A fitted model's guesses for materials that may not exist (not first-principles results).

Calculations on Sn₂YLa₃ [P2₁/m, #11] with ML-DFT-r2SCAN yield a smallest principal Drude plasma energy ħω_p of 1.36 eV. Calculations on Rh₃ZrY₂ [P2/m, #10] with ML-DFT-r2SCAN yield a smallest principal Drude plasma energy ħω_p of 4.05 eV. With ML-DFT-r2SCAN, we obtain for Pt6GaTe2 [I4mm] a smallest principal Drude plasma energy ħω_p of 1.70 eV. With ML-DFT-r2SCAN, we obtain for Zn₄AgMg₅ [P4/mmm, #123] a smallest principal Drude plasma energy ħω_p of 7.40 eV. With ML-DFT-r2SCAN, we obtain for Au₄IrLa₂Sb₃ [P-4m2, #115] a smallest principal Drude plasma energy ħω_p of 2.40 eV. Calculations on Al₃Pd₂ [P6/mmm, #191] with ML-DFT-r2SCAN yield a smallest principal Drude plasma energy ħω_p of 4.91 eV. With ML-DFT-r2SCAN, we obtain for CoNbTiTa [P6₃mc, #186] a smallest principal Drude plasma energy ħω_p of 3.01 eV. With ML-DFT-r2SCAN, we obtain for Ca9Al2GaIr4Rh8 [Pmmm] a smallest principal Drude plasma energy ħω_p of 1.73 eV. Calculations on Ru₉Mo₃Ga₂In₂₆ [C2/m, #12] with ML-DFT-r2SCAN yield a smallest principal Drude plasma energy ħω_p of 1.66 eV. Calculations on Mn₂SnZr₄P [P-6m2, #187] with ML-DFT-r2SCAN yield a smallest principal Drude plasma energy ħω_p of 1.38 eV. With ML-DFT-r2SCAN, we obtain for TiVGeMn [P-3m1, #164] a smallest principal Drude plasma energy ħω_p of 2.12 eV. With ML-DFT-r2SCAN, we obtain for MnLaGe₂ [Cmcm, #63] a smallest principal Drude plasma energy ħω_p of 2.00 eV. Calculations on CaLaIr4Ga4 [P4/mmm] with ML-DFT-r2SCAN yield a smallest principal Drude plasma energy ħω_p of 3.48 eV. Calculations on Ni8RuBi2 [C2/m] with ML-DFT-r2SCAN yield a smallest principal Drude plasma energy ħω_p of 2.54 eV. Calculations on Cu₄Er₃Ge₂ [P-62m, #189] with ML-DFT-r2SCAN yield a smallest principal Drude plasma energy ħω_p of 3.38 eV. With ML-DFT-r2SCAN, we obtain for Ta₄C₂PS [P-6m2, #187] a smallest principal Drude plasma energy ħω_p of 4.15 eV.